formula & functional & remark & work of separation per unit area [J/m²] \\
\hline
SrY₂O₄(001)/Ge(100) interface, lattice match 2 & ML-r²SCAN+rVV10 & this method failed a lab check & 1.08 \\
AgIn₅Se₈(001)/SrNiF₆(101̄0) interface & ML-r²SCAN+rVV10 & this method failed a lab check & 0.40 \\
Ni(110)/ScAl₃(111) interface & ML-r²SCAN+rVV10 & this method failed a lab check & 4.13 \\
hexagonal Co(0001)/Li₂CeP₂(0001) interface & ML-r²SCAN+rVV10 & this method failed a lab check & 1.67 \\
Fm-3m Ni(111) on P6/mmm YCu5(0001) & ML-r²SCAN+rVV10 & this method failed a lab check & 3.97 \\
Cu₂CdSnTe₄(101)/LuIr₂(111) interface & ML-r²SCAN+rVV10 & this method failed a lab check & 2.53 \\
HfSi(110)/K₂UO₄(001) interface & ML-r²SCAN+rVV10 & this method failed a lab check & 1.21 \\
TiS₂(0001)/Bi₂Te₂S(0001) interface & ML-r²SCAN+rVV10 & this method failed a lab check & 0.28 \\
YMg(110)/MgSe(100) interface & ML-r²SCAN+rVV10 & this method failed a lab check & 1.10 \\
MgAu(110)/TiSb₂(110) interface & ML-r²SCAN+rVV10 & this method failed a lab check & 1.73 \\
Rh(100)/SrS(100) interface & ML-r²SCAN+rVV10 & this method failed a lab check & 1.51 \\
ZnSnAs₂(110)/Ba₂NF(011̄2) interface & ML-r²SCAN+rVV10 & this method failed a lab check & 0.91 \\
SnSe₂(0001)/V₂AlC(0001) interface & ML-r²SCAN+rVV10 & this method failed a lab check & 3.37 \\
ZnSiN₂(120)/Na₂PtO₂(011) interface & ML-r²SCAN+rVV10 & this method failed a lab check & 1.70 \\
La₂Si₂O₇(011)/KSmS₂(101̄4) interface & ML-r²SCAN+rVV10 & this method failed a lab check & 0.80 \\
Pm-3m ErMg(110) on Pm-3m HoTl(110) & ML-r²SCAN+rVV10 & this method failed a lab check & 2.08 \\
Fd-3m SrPd2(111) on Pm-3m Cu3Au(111) & ML-r²SCAN+rVV10 & this method failed a lab check & 2.22 \\
LaRh(010)/CaGeN₂(110) interface & ML-r²SCAN+rVV10 & this method failed a lab check & 1.85 \\
In(101)/Lu(101̄0) interface & ML-r²SCAN+rVV10 & this method failed a lab check & 2.34 \\
Sb₂Te(0001)/SnSe(100) [Pnma] interface & ML-r²SCAN+rVV10 & this method failed a lab check & 0.37 \\
P63/mcm Zr5Al3C(0001) on I4/m Ga2Te5(100) & ML-r²SCAN+rVV10 & this method failed a lab check & 2.33 \\
TmIn₃(111)/Li₂Se(110) interface & ML-r²SCAN+rVV10 & this method failed a lab check & 0.60 \\
LaRh(111)/TaNi₂(110) interface & ML-r²SCAN+rVV10 & this method failed a lab check & 3.09 \\
W₅Si₃(100)/MoSe₂(0001) interface, lattice match 2 & ML-r²SCAN+rVV10 & this method failed a lab check & 0.98 \\
Pm-3m MgAg(100) on R-3m LaCuO2(01-12) & ML-r²SCAN+rVV10 & this method failed a lab check & 1.08 \\
Fm-3m SrCl2(111) on F-43m CdTe(110) & ML-r²SCAN+rVV10 & this method failed a lab check & 0.21 \\
Fm-3m Rh(100) on Pm-3m Ti3AlN(110) & ML-r²SCAN+rVV10 & this method failed a lab check & 6.28 \\
MoSi₂(001)/Th₃P₄(100) interface & ML-r²SCAN+rVV10 & this method failed a lab check & 1.96 \\
RuAs₂(001)/BaMg₂Bi₂(0001) interface & ML-r²SCAN+rVV10 & this method failed a lab check & 1.48 \\
YH₂(111)/Ti(0001) interface & ML-r²SCAN+rVV10 & this method failed a lab check & 2.45 \\
Pnma GeSe(001) on F-43m VFeSb(110) & ML-r²SCAN+rVV10 & this method failed a lab check & 1.58 \\
PdCoO₂(0001)/4H SiC(112̄0) interface & ML-r²SCAN+rVV10 & this method failed a lab check & 4.49 \\